# Properties predicted by machine learning for known or invented materials

ML-r2SCAN+rVV10 run on Pm-3m Ti3InN(100) on top of Fd-3m MgCu2(100) (remark: this method failed a lab check) finished: interfacial work of separation = 2.9 J/m²
ML-r2SCAN run on LiZrNiAl (1 1 0) [No. 216] finished: surface formation energy = 1.9 J/m²
ML-r2SCAN+rVV10 with HSE06 band edges run on P-6m2 NbN(10-10) on P42/m La2Pd2O5(110) (remark: this method failed a lab check) finished: electron injection barrier = 1.4 eV
ML-r2SCAN run on a-Ge40B25Zr22H13 (ρ = 2.275 g/cm³) (remark: a learned potential made the glass) finished: low-frequency dielectric constant = 20